Estimates, from a fitted model

Columns: ML-estimated static dielectric constant; ML-estimated band gap [eV]
chlorine(V) fluoride (ClF₅): 4.1, 5.0
AsY₄BrO₈ (Pna2₁): 12, 4.7
Sr₂Zr₇O₁₆: 19, 5.3
CsIn0.75Bi0.25Br4 (P21/c): 8, 3.0
Ce₂MgCoO₆: 21, 2.0
Pb₂HoTa₀.₉₆Nb₀.₀₄Bi₀.₀₁₈O₆.₀₃₆: 130, 3.2
Gd1.96Eu0.04O2S: 15, 4.6
Bi₂CrO₆: 27, 1.7
RbC₃ (I4/mcm): 5.3, 4.3
C₄H₅K₂LaS₇ (P2₁2₁2₁): 7.0, 3.5
Tm₂Pd₂S₇: 14, 1.2
ScCu₃MnSO₇: 11, 2.7
K₂Y₂SiF₁₂: 6.9, 9.9
Na₂.₈₂K₀.₁₈NbIn₀.₀₇₆O₄.₁₁₅: 10, 4.4
Sc0.24Al0.76N: 14, 5.2
InSbRuO6: 16, 1.6